Estimates, from a fitted model

Each compound, then its ML-estimated volume per atom [Å³]
BaNa$_{0.8}$K$_{0.2}$ScSi$_{2}$O$_{7}$ = 13.47
RbPb$_{2}$I$_{5}$ = 40.7
PrCr$_{2}$O$_{6}$ = 12.70
NbH$_{8}$N$_{2}$F$_{7}$ = 9.17
Mg$_{4}$OF$_{6}$ = 10.50
Mg$_{2}$GaNO$_{0.6}$S$_{1.4}$ = 15.77
AlBa$_{2}$LiN$_{8}$Zr$_{4}$ = 14.19
SrPd$_{2}$P$_{1.85}$As$_{0.15}$ = 17.63
Sr2Ag2Ge = 26.9
Cs$_{2}$Ge$_{2}$O$_{5}$ = 20.0
InLaMg (space group P$\bar{6}$2m) = 28.3
Cu$_{2}$TeSe$_{3}$ = 21.7
Nd$_{0.3}$Er$_{0.7}$BAu$_{3}$ = 16.95
PH$_{6}$PtBrO$_{5}$ = 11.59
Cs$_{6}$SbSeSI$_{5}$ = 46.9
K2CoNiC6O6 = 16.26